# A fitted model's guesses for real and hypothetical materials (not calculations)

compound  symmetry  theory  reflectance (633 nm) [%]
AgP2Au3  C2/m  ML-r2SCAN meta-GGA  50
CaSrIr4Ge4  P4/mmm  ML-r2SCAN meta-GGA  45
TiCuAl$_{2}$  Cmcm  ML-r2SCAN meta-GGA  52
La2Hg5Ga3  Cmmm  ML-r2SCAN meta-GGA  62